Surrogate-model predictions

ML-HSE06 hybrid DFT gives As on O's site next to Ga on Al's site in α-Al2O3 (space group R-3c) an Eb (energy cost of separating the pair) for As_O^{2+} + Ga_Al^{0} -> (As_O-Ga_Al)^{2+} of 0.44 eV.

surrogate HSE06 hybrid DFT predicts that Y on Si's site next to interstitial vanadium (V, which isn't a vacancy) in Si2N2O (space group Cmc21) (remark: shallow levels aren't counted) has a (2-/-) CTL below the CBM of 0.55 eV.

ML-estimated HSE06 hybrid DFT gives Ca on Si's site next to Hf on Si's site in β-Si3N4 (space group P63/m) (remark: shallow levels aren't counted) a (0/+) CTL below the CBM of 5.5 eV.

ML-estimated HSE06 hybrid DFT gives a hafnium–phosphorus defect pair (HfSi–PO) in alpha-quartz silicon(IV) oxide (space group P3_221) an Eb (energy cost of separating the pair) for Hf_Si^{0} + P_O^{3+} + h⁺ -> (Hf_Si-P_O)^{4+} of 2.87 eV.

ML-predicted r2SCAN meta-GGA predicts that interstitial gallium (Ga_i) diffusion in molybdenum(IV) sulfide (space group P6_3/mmc) (bulk 2H, q=+3) has a migration barrier of 1.08 eV.

ML-predicted HSE06 hybrid DFT predicts that a carbon–fluorine defect pair (C_i–F_i) in zinc-blende aluminium arsenide (space group F-43m) has an Eb (energy cost of separating the pair) for Fermi energy at mid-gap of 0.75 eV.

ML-estimated r2SCAN meta-GGA gives Pt migration by the vacancy mechanism in TiC (space group Fm-3m) (rock-salt, on C's site, paired with a vacancy of C) a migration barrier of 4.35 eV.

estimated r2SCAN meta-GGA gives Pd migration by the interstitial mechanism in TiO2 (space group I41/amd) (anatase, charge +3) a migration barrier of 1.22 eV.

ML-estimated HSE06 hybrid DFT gives interstitial Co next to interstitial Co in wurtzite AlN (space group P63mc) an Eb (energy cost of separating the pair) for Co_i^{-} + Co_i^{0} -> (Co_i-Co_i)^{-} of 0.88 eV.

estimated HSE06 hybrid DFT predicts that Ga on N's site next to Li on Ga's site in wurtzite GaN (space group P63mc) (remark: shallow levels aren't counted) has a (-/0) CTL above the VBM of 2.6 eV.

ML-estimated HSE06 hybrid DFT gives a chlorine–copper defect pair (Cl_i–Cu_i) in cassiterite (tin(IV) oxide) (remark: shallow levels aren't counted) a (0/2+) CTL above the VBM of 2.71 eV.

ML-predicted HSE06 hybrid DFT gives interstitial vanadium diffusion in scandium(III) oxide (space group Ia-3) (bixbyite, q=+2) a migration barrier of 2.32 eV.

estimated HSE06 hybrid DFT gives a hydrogen–nickel defect pair (H_i–Ni_i) in elemental silicon-I an Eb (energy cost of separating the pair) for H_i^{-} + Ni_i^{0} -> (H_i-Ni_i)^{-} of 0.6 eV.

estimated HSE06 hybrid DFT predicts that a cadmium–titanium defect pair (CdZn–TiZn) in wurtzite zinc monoxide has an Eb (energy cost of separating the pair) for Cd_Zn^{0} + Ti_Zn^{2+} -> (Cd_Zn-Ti_Zn)^{2+} of 0.16 eV.

ML-predicted HSE06 hybrid DFT gives C on O's site next to Cd on Ga's site in β-Ga2O3 (space group C2/m) an Eb (energy cost of separating the pair) for C_O^{-} + Cd_Ga^{-} -> (C_O-Cd_Ga)^{2-} of -0.74 eV.

ML-estimated HSE06 hybrid DFT gives Be on In's site next to Y on In's site in zinc-blende InP (space group F-43m) an Eb (energy cost of separating the pair) for Be_In^{-} + Y_In^{0} -> (Be_In-Y_In)^{-} of 0.1 eV.

surrogate HSE06 hybrid DFT gives a silicon–nitrogen defect pair (Si_C–N_i) in carbon (space group Fd-3m) an Eb (energy cost of separating the pair) for neutral pair from neutral constituents of 0.29 eV.

ML-HSE06 hybrid DFT predicts that an arsenic–tungsten defect pair (AsGa–WGa) in zinc-blende gallium monoarsenide (remark: shallow levels aren't counted) has a (+/2+) CTL below the CBM of 0.84 eV.

estimated HSE06 hybrid DFT predicts that an indium–lanthanum defect pair (InB–LaB) in h-boron nitride (space group P6_3/mmc) (remark: shallow levels aren't counted) has a (0/+) CTL above the VBM of 1.65 eV.

surrogate HSE06 hybrid DFT predicts that interstitial tantalum (Ta_i) diffusion in carborundum (space group P6_3mc) (4H, q=+4) has a migration barrier of 2.09 eV.

ML-predicted HSE06 hybrid DFT gives a lithium–tantalum defect pair (LiHf–TaHf) in monoclinic hafnium dioxide (remark: shallow levels aren't counted) a (2-/0) CTL above the VBM of 1.49 eV.

surrogate HSE06 hybrid DFT gives Hf on Mg's site next to K on Mg's site in MgO (space group Fm-3m) (remark: shallow levels aren't counted) a (-/0) CTL above the VBM of 6.1 eV.

ML-estimated HSE06 hybrid DFT predicts that Li on Hf's site next to interstitial Cr in HfZrO4 (space group Pc) (an ordered alloy) has an Eb (energy cost of separating the pair) for Li_Hf^{2-} + Cr_i^{3+} -> (Li_Hf-Cr_i)^{+} of 3.67 eV.

estimated HSE06 hybrid DFT gives interstitial N next to interstitial N in wurtzite BeO (space group P63mc) (remark: shallow levels aren't counted) a (4-/2-) CTL below the CBM of 1.77 eV.